Estimates for ideal, clean interfaces

surrogate r2SCAN+rVV10 run on rock-salt ErAs(100)/tetragonal Th2N2Te(102) (remark: this method failed a lab check: work of separation) finished: work of separation (WoS) = 0.98 J/m2
surrogate r2SCAN+rVV10 run on hexagonal Zn(0001)/cubic GaAs(110) (remark: this method failed a lab check: work of separation) finished: work of separation (WoS) = 0.64 J/m2
surrogate r2SCAN+rVV10 run on orthorhombic Pd2B(010)/trigonal SnS2(0001) (remark: this method failed a lab check: work of separation) finished: work of separation (WoS) = 1.06 J/m2
surrogate r2SCAN+rVV10 run on R-3m KYS2(0001) on I-42d AgInS2(110) finished: work of separation (WoS) = 0.3 J/m2